formula; method; remark; result
InSb with an a-Hf0.8Zr0.2O2 overlayer; ML-r2SCAN with hybrid band edges; "a learned potential made the glass; this method failed a lab check"; conduction band offset Ec(Hf0.8Zr0.2O2) − Ec(InSb) 3.12 eV
amorphous Sr0.7Y0.3O1.15 on 4H-SiC; ML-r2SCAN with hybrid band edges; "a learned potential made the glass; this method failed a lab check"; conduction band offset Ec(Sr0.7Y0.3O1.15) − Ec(4H-SiC) -0.54 eV
amorphous Si0.9Hf0.1O2 on GaSb; ML-r2SCAN with hybrid band edges; "a learned potential made the glass; this method failed a lab check"; conduction band offset Ec(Si0.9Hf0.1O2) − Ec(GaSb) 3.86 eV
SiGe with an a-Ta0.8Si0.2O2.06N0.23 overlayer; ML-r2SCAN with hybrid band edges; "a learned potential made the glass; this method failed a lab check"; conduction band offset Ec(Ta0.8Si0.2O2.06N0.23) − Ec(SiGe) 0.93 eV
GaN with an a-LuO1.09N0.27 overlayer; ML-r2SCAN with hybrid band edges; "a learned potential made the glass; this method failed a lab check"; conduction band offset Ec(Lu1O1.09N0.27) − Ec(GaN) 0.99 eV
amorphous Ge0.9Sr0.1O1.9 on GaN; ML-r2SCAN with hybrid band edges; "a learned potential made the glass; this method failed a lab check"; conduction band offset Ec(Ge0.9Sr0.1O1.9) − Ec(GaN) 1.00 eV
InP with an a-Sc2O3 overlayer; ML-r2SCAN with hybrid band edges; "a learned potential made the glass; this method failed a lab check"; conduction band offset Ec(Sc2O3) − Ec(InP) 2.53 eV
1L-MoS2 with an a-Be0.8Al0.2O1.1 overlayer; ML-r2SCAN with hybrid band edges; "a learned potential made the glass; this method failed a lab check"; conduction band offset Ec(Be0.8Al0.2O1.1) − Ec(MoS2) 3.52 eV
amorphous La0.8Tb0.2O1.5 on 4H-SiC; ML-r2SCAN with hybrid band edges; "a learned potential made the glass; this method failed a lab check; 4f levels left out"; conduction band offset Ec(La0.8Tb0.2O1.5) − Ec(4H-SiC) -0.01 eV
1L-MoSe2 with an a-Er2Si2O7 overlayer; ML-r2SCAN with hybrid band edges; "a learned potential made the glass; this method failed a lab check; 4f levels left out"; conduction band offset Ec(Er2Si2O7) − Ec(MoSe2) 2.45 eV
InAlAs2 with an a-HfO1.71N0.19 overlayer; ML-r2SCAN with hybrid band edges; "a learned potential made the glass; this method failed a lab check"; conduction band offset Ec(Hf1O1.71N0.19) − Ec(InAlAs2) 1.66 eV
InGaAs2 with an a-Ca0.6Zr0.4O0.85N0.37 overlayer; ML-r2SCAN with hybrid band edges; "a learned potential made the glass; this method failed a lab check"; conduction band offset Ec(Ca0.6Zr0.4O0.85N0.37) − Ec(InGaAs2) 2.09 eV
GaN with an a-BeSiO3 overlayer; ML-r2SCAN with hybrid band edges; "a learned potential made the glass; this method failed a lab check"; conduction band offset Ec(BeSiO3) − Ec(GaN) 3.95 eV
Si with an a-NbO1.52N0.65 overlayer; ML-r2SCAN with hybrid band edges; "a learned potential made the glass; this method failed a lab check"; conduction band offset Ec(Nb1O1.52N0.65) − Ec(Si) -0.16 eV
GaN with an a-Sc0.8B0.2O1.5 overlayer; ML-r2SCAN with hybrid band edges; "a learned potential made the glass; this method failed a lab check"; conduction band offset Ec(Sc0.8B0.2O1.5) − Ec(GaN) 2.17 eV
1L-MoSe2 with an a-Y2O3 overlayer; ML-r2SCAN with hybrid band edges; "a learned potential made the glass; this method failed a lab check"; conduction band offset Ec(Y2O3) − Ec(MoSe2) 2.95 eV
4H-SiC with an a-MgZnS2 overlayer; ML-r2SCAN with hybrid band edges; "a learned potential made the glass; this method failed a lab check"; conduction band offset Ec(MgZnS2) − Ec(4H-SiC) 0.23 eV
amorphous La0.6Al0.4O1.5 on SiGe3; ML-r2SCAN with hybrid band edges; "a learned potential made the glass; this method failed a lab check"; conduction band offset Ec(La0.6Al0.4O1.5) − Ec(SiGe3) 2.66 eV
GaN with an a-Ca0.7Ba0.3O overlayer; ML-r2SCAN with hybrid band edges; "a learned potential made the glass; this method failed a lab check"; conduction band offset Ec(Ca0.7Ba0.3O1) − Ec(GaN) 0.97 eV
amorphous Ge0.9Hf0.1O2 on Si; ML-r2SCAN with hybrid band edges; "a learned potential made the glass; this method failed a lab check"; conduction band offset Ec(Ge0.9Hf0.1O2) − Ec(Si) 0.74 eV
1L-WS2 with an a-CaO overlayer; ML-r2SCAN with hybrid band edges; "a learned potential made the glass; this method failed a lab check"; conduction band offset Ec(CaO) − Ec(WS2) 2.66 eV
InAlAs2 with an a-Ga0.8Si0.2O1.6 overlayer; ML-r2SCAN with hybrid band edges; "a learned potential made the glass; this method failed a lab check"; conduction band offset Ec(Ga0.8Si0.2O1.6) − Ec(InAlAs2) 0.17 eV
GaN with an a-Ti0.8Ge0.2O2 overlayer; ML-r2SCAN with hybrid band edges; "a learned potential made the glass; this method failed a lab check"; conduction band offset Ec(Ti0.8Ge0.2O2) − Ec(GaN) 0.91 eV
4H-SiC with an a-La2Zr2O7 overlayer; ML-r2SCAN with hybrid band edges; "a learned potential made the glass; this method failed a lab check"; conduction band offset Ec(La2Zr2O7) − Ec(4H-SiC) 0.32 eV